Predictions of a model fitted to DFT for materials that may not exist (not simulated directly).

Calculations on CsY3HfZr4N9 [P3m1] with ML-r2SCAN+rVV10 yield a predicted band gap of 0.00 eV.
Calculations on LaNdRhIrO6 [Cm] with ML-r²SCAN yield a static dielectric constant of 19.1.
With ML-r2SCAN+U and HSE06, we obtain for Cu3CdSi4O12 [C2/m] an electronic permittivity of 2.91.
Calculations on Na0.5Ag0.5TaO3/LaScO3 on NdScO3(001) with an ML model of a dielectric-dependent hybrid + spin-orbit coupling (remark: this method failed a lab check) yield a hole barrier from the first layer into the second of 0.46 eV.
Calculations on the (001) surface of SeS7 [P-1] (from the bulk band edges) with ML-HSE06 yield an ionization potential of 6.11 eV.
Calculations on substitutional lanthanum on the barium site in BaPdTeO6 [P312] with ML-r2SCAN with HSE06 band edges (remark: further charges may be stable) yield a transition level above valence band (0/-1) of 2.86 eV.
With ML-r2SCAN+rVV10 with HSE06 band edges, we obtain for trigonal CaZn2P2(0001) covered by hexagonal WB2(0001) (remark: this method failed a lab check) an electron barrier of 0.56 eV.
With ML-r2SCAN+rVV10, we obtain for amorphous Ga35Te65 (remark: a learned potential made the glass) a density of 5.37 g/cm³.